Estimates, from a fitted model

# ML-estimated band gap [eV]; ML-estimated heat conductivity [W/(cm K)]; ML-estimated volume per atom [Å³]
strontium calcium zinc telluride (Sr$_{10}$Ca$_{3}$Zn$_{3}$Te$_{16}$): 2.37 0.0097 33.2
Ba$_{1.29}$La$_{0.71}$FeSbO$_{6}$: 1.83 0.0258 13.71
Ge$_{0.969}$Ga$_{0.026}$Mo$_{0.0049}$W$_{0.0001}$O$_{2}$: 4.67 0.174 12.15
Ba3B2As4: 1.40 0.0180 29.2
titanium tin sulfide (TiSnS$_{3}$): 0.80 0.0122 21.6
Cd$_{12}$Ge$_{17}$As$_{6.4}$Sb$_{1.6}$O$_{58}$: 4.03 0.0155 13.32
Ga$_{2}$K$_{6}$Te$_{15}$Zn$_{9}$: 1.82 0.0090 31.6
Cs$_{3}$Sb$_{1.28}$Bi$_{0.72}$Cl$_{9}$ (P321): 2.80 0.00308 33.6
Cu1.92Zn0.9016Cd0.0784Ge0.18Sn0.85Se4: 1.05 0.0276 23.0
praseodymium silver oxide (PrAgO$_{2}$): 3.29 0.0437 18.54
SnSb$_{2}$H$_{5}$CBr$_{3}$: 1.99 0.0100 21.3
AgSn$_{0.95}$Si$_{0.05}$Se$_{2}$: 0.79 0.00404 24.6
nickel gallium indium sulfide (NiGa$_{0.8}$In$_{1.2}$S$_{4}$): 1.49 0.0355 20.6
calcium iron selenide (Ca$_{0.84}$Fe$_{0.16}$Se): 2.04 0.0200 25.7
thallium lead sulfide (Tl$_{4}$PbS$_{3}$): 0.85 0.0059 27.5
LaHCl2: 6.04 0.0286 22.6
Li2TeCrO6: 2.37 0.0349 10.04
strontium aluminum tin oxide (SrAl$_{0.1}$Sn$_{0.9}$O$_{3}$) (Pnma): 4.32 0.0350 12.89
NdP$_{0.05}$As$_{2.95}$O$_{9}$: 4.77 0.0312 13.33
Bi$_{2}$Te$_{0.97}$Se$_{2.03}$: 0.24 0.0101 30.0
K$_{2}$TeCl$_{4}$I$_{2}$: 1.89 0.0053 33.4
VTa$_{0.2}$P$_{1.8}$O$_{7}$: 2.17 0.0328 12.84
CuHgPS$_{3}$: 2.06 0.0079 20.5
potassium yttrium oxide (KYO$_{2}$): 6.05 0.066 15.93
bismuth aluminum oxide (Bi$_{3}$Al$_{5}$O$_{12}$): 3.17 0.054 12.01
B$_{0.2}$Ga$_{0.8}$As: 1.51 0.094 20.7
GeSe$_{1.75}$Te$_{0.25}$O$_{6}$: 4.71 0.0296 14.12
titanium cadmium copper oxide (TiCd$_{0.96}$Cu$_{0.04}$O$_{3}$): 3.38 0.0352 11.55
KIr2Se6: 0.87 0.0351 22.8
NaAs$_{3}$F$_{10}$ (P6$_{3}$): 5.79 0.0092 15.54
magnesium cadmium tin arsenide (MgCdSn$_{2}$As$_{4}$): 0.70 0.0359 27.5
NaZn$_{2}$AsO$_{5}$: 4.03 0.0298 12.62